Machine-learned estimates follow: all values approximate what the named method would give, and none is a calculation or measurement. Some random noise has been added.

Based on ML-r2SCAN, the energy of segregation (dopant at the optimal interface site minus dopant in the semiconductor) for a substitutional As atom sitting between the MgPd (relaxed from COD 1538006) film and the Si (111) surface (remark: an idealized interface) is estimated at -0.7 eV.
ML-r2SCAN puts the segregation energy (dopant energy at the best interface site minus that inside the semiconductor) for one F atom in an interstitial position at the plane of contact between amorphous TiO2 and Si (001) (remark: an idealized interface; a learned potential made the glass) at -2.0 eV.
Checked the ML-r2SCAN best-site segregation energy (interface minus semiconductor interior) for one P atom in place of a host Si atom at the plane of contact between TiSi and SiGe (001) (remark: an idealized interface) and got -1.1 eV.
The ML-r2SCAN functional places the best-site segregation energy (interface minus semiconductor interior) for Ta at an interstitial site in the interfacial region of Mo2C (ζ-Fe2N type)/Si (110) (remark: an idealized interface) at -2.1 eV.
The ML-r2SCAN result for the segregation energy of a single Co interstitial at the SiGe (001) face beneath a layer of Ir2Si (remark: an idealized interface) is -1.85 eV.
The ML-r2SCAN result for the interfacial dopant segregation energy of a single Zn interstitial located at the Si (111)/Pt (fcc) boundary (remark: an idealized interface) is about -3.6 eV.
